Neural-network predictions for materials that may not exist:

When Si$_{17}$Ga$_{13}$Se$_{70}$ glass is calculated with ML-r2SCAN+rVV10 (remark: a learned potential made the glass), the formation energy is -0.37 eV/atom.
We ran ML-r²SCAN on the largely disordered AuLa/a-Al$_2$O$_3$ interface (remark: a learned potential made the glass; this method failed a lab check) and found that its effective work function is 3.37 eV.
When Na(110) in contact with BaSO$_4$(001) (baryte type) is calculated with ML-r2SCAN+rVV10 with HSE06 band edges, the electron barrier is 2.10 eV.
We ran ML-GGA-PBEsol on Al$_6$Ir$_5$ (Immm, no. 71) and found that its energy of formation is -0.89 eV per atom.
When AuLaS$_2$ (Pnnm, no. 58) is calculated with ML-HSE06, the electronic permittivity is 6.78.
When the (-111) surface of SrZnPt(SbO4)2 (P-1) is calculated with ML-r2SCAN+U, the surface energy is 0.81 J/m².
We ran ML-r²SCAN on Ag$_4$Sb$_8$In (I4/mmm, no. 139) and found that its estimated band gap is 0.00 eV.
We ran ML-r²SCAN on amorphous Ta58Nb23Bi19 oxide (remark: a learned potential made the glass) and found that its static dielectric constant is 22.1.
We ran ML-r²SCAN on Y7Sc4ZnNi9Sn21 (I4/mmm) and found that its shear modulus is 48.1 GPa.
We ran ML-HSE06 on AgCu$_4$Mg$_5$ (P4/mmm, no. 123) and found that its estimated band gap is 0.00 eV.
When the (Mg_Ge + Ge_Mg) defect complex in Mg$_2$LaGe$_2$ (P4/nmm, no. 129) (charge: 0) is calculated with ML-r²SCAN, the energy to exchange two nearby atoms is 1.52 eV.
When ordered Li$_6$Hf$_{1.5}$Ti$_{0.5}$GeO$_9$ (P1, no. 1) is calculated with ML-r²SCAN, the hole mass is 5.0 m_e.
We ran ML-r²SCAN on Fe$_{41}$In$_{27}$Cr$_{18}$Mg$_{14}$ glass (remark: a learned potential made the glass) and found that its formation energy is 0.30 eV/atom.
We ran ML-r2SCAN+U+rVV10 on TcLi$_2$Cl$_6$ (C222, no. 21) and found that its energy of formation is -1.46 eV per atom.
We ran ML-r2SCAN+rVV10 on As$_{17}$Te$_{70}$In$_{13}$ glass (remark: a learned potential made the glass) and found that its density is 5.65 g/cm³.
We ran ML-r²SCAN on ordered UNi$_2$As$_{0.5}$P$_{1.5}$ (Pmmm, no. 47) and found that its bulk modulus is 148 GPa.
We ran ML-r2SCAN with HSE06 band edges on F on S's site in ZnS (R3m) (remark: further charges may be stable) and found that its transition level above valence band (0/-1) is 2.71 eV.
We ran ML-r2SCAN+rVV10 on a learned potential's paths on Sn migration by the interstitial mechanism in Cd3SnAu4Se4S3 (C2/c) (charge: 2, path: the easiest) and found that its migration barrier is 0.60 eV.
We ran ML-DD-RSH-CAM on Li on Ca's site in Ca2TiO4 (Pnma) (remark: further charges may be stable) and found that its transition level above valence band (0/-1) is 2.43 eV.
We ran ML-HSE06 on Si vacancy in GaSiAsSe (C2/m) (remark: further charges may be stable) and found that its transition level above valence band (0/-1) is 0.53 eV.
We ran ML-r²SCAN on Ti4CuAg (P4/mmm) and found that its energy of formation is -0.07 eV per atom.
We ran ML-r²SCAN on a (2 1 1) slab of RhFe$_3$ (P4/mmm, no. 123) and found that its surface energy is 2.60 J/m².
When 55ZnO-30SiO$_2$-15ZrO$_2$ glass (mol%) is calculated with ML-r2SCAN+rVV10 (remark: a learned potential made the glass), the Young's modulus is 90 GPa.
When β-AlGaO$_3$/β-AlIn$_{0.25}$Ga$_{0.75}$O$_3$, coherently strained to (−201)-oriented β-Ga$_2$O$_3$ is calculated with an ML model of a dielectric-dependent hybrid with spin–orbit coupling (remark: this method failed a lab check), the electron barrier from the first layer into the second is -0.18 eV.